Surrogate-model predictions

| Formula | Symmetry | Case | Functional | Result |
|---|---|---|---|---|
| 4H-SiC | P63mc | Cl on C's site next to interstitial N | ML-HSE | association energy (Fermi level at the conduction band minimum, positive if bound) 1.05 eV |
| wurtzite GaN | #186 | scandium–tantalum complex (ScGa–TaGa) | ML-predicted HSE | association energy (Fermi level in the middle of the gap, positive if bound) 0.17 eV |
| alpha-Al2O3 | - | beryllium–vacancy complex (BeAl–VAl) | ML-HSE | association energy ((Be_{Al}–V_{Al})[-3] formed from Be_{Al}[-1] + V_{Al}[-2], positive if bound) -0.13 eV |
| baddeleyite-type HfO2 | - | aluminum–nitrogen complex (Al_{Hf}–N_{i}) | surrogate HSE | association energy ((Al_{Hf}–N_{i})[+1] formed from Al_{Hf}[-1] + N_{i}[+2], positive if bound) 1.98 eV |
| β-Ga2O3 | C2/m | C on O's site next to Ge on Ga's site | surrogate HSE | association energy (Fermi level at the conduction band minimum, positive if bound) 1.61 eV |